{"formula": "BaTa₆O₁₆", "sg": "Cm, #8", "xc": "ML-r²SCAN shifted to the HSE06 gap", "efficiency of an ideal solar cell 0.5 μm thick by direct absorption [%]": 0.0}
{"formula": "Al₅BiP₄", "sg": "I4̄, #82", "xc": "ML-r²SCAN+rVV10 shifted to the HSE06 gap", "efficiency of an ideal solar cell 0.5 μm thick by direct absorption [%]": 9.2}
{"formula": "C₈H₁₈BrNO₂SZn", "sg": "P1̄, #2", "xc": "ML-r²SCAN+rVV10 shifted to the HSE06 gap", "efficiency of an ideal solar cell 0.5 μm thick by direct absorption [%]": 0.0}
{"formula": "Sb₂O₃", "sg": "R3m, #160", "xc": "ML-r²SCAN shifted to the HSE06 gap", "efficiency of an ideal solar cell 0.5 μm thick by direct absorption [%]": 0.2}
{"formula": "MnThBr₆", "sg": "P3̄1m, #162", "xc": "ML-r²SCAN+U shifted to the HSE06 gap", "efficiency of an ideal solar cell 0.5 μm thick by direct absorption [%]": 0.0}
{"formula": "Ge₂₈H₂₂Cl₄O₄", "sg": "C2/c, #15", "xc": "ML-r²SCAN+rVV10 shifted to the HSE06 gap", "efficiency of an ideal solar cell 0.5 μm thick by direct absorption [%]": 21.8}
{"formula": "KTmMo₂O₈", "sg": "C2/c, #15", "xc": "ML-r²SCAN shifted to the HSE06 gap", "efficiency of an ideal solar cell 0.5 μm thick by direct absorption [%]": 0.0}
{"formula": "Mg₃(PO₄)₂", "sg": "P2₁/c, #14", "xc": "ML-r²SCAN shifted to the HSE06 gap", "efficiency of an ideal solar cell 0.5 μm thick by direct absorption [%]": 0.0}
{"formula": "CdGe₇Te₈", "sg": "R3m, #160", "xc": "ML-r²SCAN+rVV10 shifted to the HSE06 gap", "efficiency of an ideal solar cell 0.5 μm thick by direct absorption [%]": 19.8}
{"formula": "BaZnGeO4", "sg": "P-1", "xc": "ML-r²SCAN shifted to the HSE06 gap", "efficiency of an ideal solar cell 0.5 μm thick by direct absorption [%]": 0.0}
{"formula": "C₆H₆BrClKNO₃S", "sg": "P2₁/c, #14", "xc": "ML-r²SCAN+rVV10 shifted to the HSE06 gap", "efficiency of an ideal solar cell 0.5 μm thick by direct absorption [%]": 0.0}
{"formula": "KMn₃SbI₄F₆", "sg": "Pna2₁, #33", "xc": "ML-r²SCAN+rVV10 shifted to the HSE06 gap", "efficiency of an ideal solar cell 0.5 μm thick by direct absorption [%]": 1.1}
{"formula": "Zn3Ga2F8", "sg": "C2/m", "xc": "ML-r²SCAN+rVV10 shifted to the HSE06 gap", "efficiency of an ideal solar cell 0.5 μm thick by direct absorption [%]": 0.0}
{"formula": "Li8TiO6", "sg": "R-3", "xc": "ML-r²SCAN+U shifted to the HSE06 gap", "efficiency of an ideal solar cell 0.5 μm thick by direct absorption [%]": 0.0}
{"formula": "Sr₃AsN", "sg": "P6₃/mmc, #194", "xc": "ML-r²SCAN+rVV10 shifted to the HSE06 gap", "efficiency of an ideal solar cell 0.5 μm thick by direct absorption [%]": 27.0}
{"formula": "Fe₂MoCl₈", "sg": "Cm, #8", "xc": "ML-r²SCAN+U+rVV10 shifted to the HSE06 gap", "efficiency of an ideal solar cell 0.5 μm thick by direct absorption [%]": 22.5}